Within ML-r²SCAN+rVV10, the potassium lithium gallium arsenide K2LiGaAs2 [Ibam, no. 72] is found to have an effective mass of holes of 0.90 m0.

the calcium vanadium fluoride CaVF7 [P2_1/m, no. 11] was studied in ML-r2SCAN, where its effective mass of holes equals 6.8 m0.

Within ML-r²SCAN+rVV10, Rb2NaUSe4 [Cm] is found to have an effective mass of holes of 3.8 m0.

Within ML-r2SCAN, the lanthanum tungsten oxide La2WO6 [Pmn2_1, no. 31] is found to have an effective mass of holes of 6.7 m0.

KU(PO4)2 [C2/m] was studied in ML-r2SCAN, where its effective mass of holes equals 22.3 m0.

K2Ag(CO3)2 [C2/m, no. 12] was studied in ML-r2SCAN, where its effective mass of holes equals 0.71 m0.

Ge2Se3S [I41/acd] was studied in ML-r²SCAN+rVV10, where its effective mass of holes equals 1.94 m0.

Within ML-r²SCAN+U, NaLiGeO3 [C2/c, no. 15] is found to have an effective mass of holes of 3.9 m0.

Pb(BF4)Cl [Pmn2_1, no. 31] was studied in ML-r²SCAN+rVV10, where its effective mass of holes equals 1.62 m0.

the magnesium yttrium iron oxide Mg3YFeO6 [R-3c, no. 167] was studied in ML-r²SCAN+U, where its effective mass of holes equals 4.9 m0.

ZrSe2Br2 [C2/m, no. 12] was studied in ML-r²SCAN+rVV10, where its effective mass of holes equals 1.69 m0.

Within ML-r²SCAN+U, the cobalt tin fluoride Co3SnF11 [R-3, no. 148] is found to have an effective mass of holes of 27.9 m0.

Within ML-r2SCAN, La3ONS2 [C2/m, no. 12] is found to have an effective mass of holes of 2.79 m0.

Li4HgCdSn2S8 [P-4, no. 81] was studied in ML-r²SCAN+rVV10, where its effective mass of holes equals 1.42 m0.

Within ML-r²SCAN+U, K2FeSi3O9 [P-1, no. 2] is found to have an effective mass of holes of 7.7 m0.

Within ML-r²SCAN+rVV10, the cadmium strontium chloride Cd4SrCl10 [I4/m, no. 87] is found to have an effective mass of holes of 3.6 m0.

Na4Si2H3F9 [P-1, no. 2] was studied in ML-r²SCAN+rVV10, where its effective mass of holes equals 10.1 m0.

Within ML-r²SCAN+rVV10, BAs12Se5S6 [P2_12_12_1, no. 19] is found to have an effective mass of holes of 3.7 m0.

the lithium bismuth chloride LiBiCl4 [C2/m, no. 12] was studied in ML-r²SCAN+rVV10, where its effective mass of holes equals 1.66 m0.

Within ML-r2SCAN, LaInPO [R-3m, no. 166] is found to have an effective mass of holes of 0.95 m0.

C12H11CuIN3S2 [P-1, no. 2] was studied in ML-r²SCAN+rVV10, without spin-orbit coupling, averaged at 300 K, over all directions, where its avg. mh* equals 11.1 m0.

Ca2P2S6 [C2/m] was studied in ML-r²SCAN+rVV10, where its effective mass of holes equals 1.65 m0.

ordered MgSe0.5S0.5 [R3m, no. 160] was studied in ML-r²SCAN+rVV10, where its effective mass of holes equals 1.40 m0.

Within ML-r²SCAN+U, the lithium nickel tungsten oxide Li4NiWO6 [C2, no. 5] is found to have an effective mass of holes of 5.1 m0.

the potassium strontium scandium chloride KSrScCl6 [P-31c, no. 163] was studied in ML-r²SCAN+rVV10, where its effective mass of holes equals 9.0 m0.

La4Fe2Co3BiO15 [P-1, no. 2] was studied in ML-r²SCAN+U, where its effective mass of holes equals 1.12 m0.

Within ML-r2SCAN, BaIn2PtO5 [P4/mbm] is found to have an effective mass of holes of 1.93 m0.

Within ML-r²SCAN+U+rVV10, the cesium osmium vanadium chloride CsOsVCl6 [C2, no. 5] is found to have an effective mass of holes of 10.1 m0.

Zn2Cu2H3OF3 [P4_2/nmc, no. 137] was studied in ML-r2SCAN, where its effective mass of holes equals 3.9 m0.

the calcium bismuth scandium oxide Ca16Bi31ScO64 [Cm, no. 8] was studied in ML-r²SCAN+rVV10, where its effective mass of holes equals 2.63 m0.

Within ML-r²SCAN+rVV10, the sodium lithium thorium bromide NaLiThBr6 [P-31c, no. 163] is found to have an effective mass of holes of 4.4 m0.

the potassium palladium fluoride KPd2F5 [P-1, no. 2] was studied in ML-r2SCAN, where its effective mass of holes equals 3.3 m0.